Approximate values from a learned model for possibly hypothetical materials (not calculations)

Task: estimate the ML-r2SCAN result for Mn3B4 in No. 71.
Answer: formation energy from the elements -0.42 eV atom⁻¹

Task: estimate the ML-r2SCAN+U result for Ba2MnPdO6 in R-3m.
Answer: mh* 5.6 m_0

Task: estimate the ML-r2SCAN result for a (21-31) slab of AlNi4As3 in No. 187.
Answer: specific surface energy 1.08 J m-2

Task: estimate the ML model of a dielectric-dependent hybrid + spin-orbit coupling result for the β-Al1.25In0.25Ga0.5O3–β-(Al0.75In0.25)2O3 heterointerface grown on β-AlGaO3(001) (remark: this method failed a lab check).
Answer: conduction-band edge of the second layer above that of the first layer 0.10 eV

Task: estimate the ML-r2SCAN result for AmI2Pt3 in P6/mmm.
Answer: predicted energy gap 0.00 eV

Task: estimate the ML-r2SCAN+rVV10 result for amorphous Ti61Nb28La11 oxide (remark: a learned potential made the glass).
Answer: per-atom formation energy -3.24 eV atom⁻¹

Q: What does ML-r2SCAN+rVV10 with HSE06 band edges give for Pm-3m YPd3(100) on P2/c ScNbO4(010) (remark: this method failed a lab check)?
A: The ΦBn is 0.86 eV.

Task: estimate the ML-r2SCAN result for SrAg2AuF8 in P-1.
Answer: formation energy from the elements -2.01 eV atom⁻¹

Q: What does ML-r2SCAN with HSE06 band edges give for Ni4B3 on SiGe(110) (remark: this method failed a lab check)?
A: The ΦBn is 0.66 eV.

Task: estimate the ML-r2SCAN result for a-Si18Sb6Se49S27 (remark: a learned potential made the glass).
Answer: static dielectric constant ε0 7.26

Q: What does ML-HSE06 give for Tl3Cs2Cl5 in No. 12?
A: The predicted energy gap is 3.90 eV.

Q: What does ML-HSE06 + spin-orbit coupling give for Si0.84375Ge0.09375Sn0.0625/In0.5Al0.125Ga0.375As0.5P0.5 on Si0.03Ge0.97(110) (remark: this method failed a lab check)?
A: The conduction-band edge of the second layer above that of the first layer is 0.29 eV.

Q: What does ML-HSE06 give for a-(SiO2)0.837(La2O3)0.128(Y2O3)0.035 (remark: a learned potential made the glass)?
A: The predicted Eg including tail states is 5.83 eV.

Task: estimate the ML-r2SCANh result for Ag8Cu7Al16RhS32 in P-42m.
Answer: formation energy from the elements -0.93 eV atom⁻¹

Task: estimate the ML model of a dielectric-dependent hybrid + spin-orbit coupling result for SrSnO3/Sr0.5Ca0.5ZrO3 on BaTiO3(001) (remark: this method failed a lab check).
Answer: valence-band edge of the first layer above that of the second layer -0.20 eV

Q: What does ML-r2SCAN+rVV10 give for the Pb(111)–monolayer GaTe interface?
A: The unrelaxed work of separation W_sep is 0.33 J m-2.

Task: estimate the ML-r2SCAN result for amorphous In88B6Ge6 oxide (remark: a learned potential made the glass).
Answer: static dielectric constant ε0 15.4

Task: estimate the ML-r2SCAN+rVV10 result for the IrTe2–monolayer h-BN interface.
Answer: unrelaxed work of separation W_sep 0.25 J m-2

Task: estimate the ML-r2SCAN+U result for Ni2CuO4 in No. 74.
Answer: mh* 1.59 m_0

Q: What does ML-r2SCAN give for the NbAl3/CdSe(0001) metal-semiconductor junction?
A: The interfacial energy σ is 0.85 J m-2.

Task: estimate the ML-r2SCAN result for Tb5SiTe4 in I4/m.
Answer: bulk modulus K 65 GPa

Q: What does ML-r2SCAN give for FePtZr2 in I-4m2?
A: The predicted energy gap is 0.00 eV.

Q: What does ML-r2SCAN give for a (11-1) slab of PtRhTi2 in No. 12?
A: The electron work function is 3.97 eV.

Q: What does ML-r2SCAN give for a neutral Nb vacancy in Ra2AlNbO6 in Fm-3m (Nb-rich)?
A: The E_f is 15.33 eV.